Estimated by a model fitted to DFT

Calculations on Ga on Si's site next to vanadium (V, which isn't a vacancy) on Si's site in 4H-SiC (P63mc) with ML-predicted HSE06 (remark: shallow levels aren't counted) yield an E(2-/-) - E_VBM of 2.56 eV.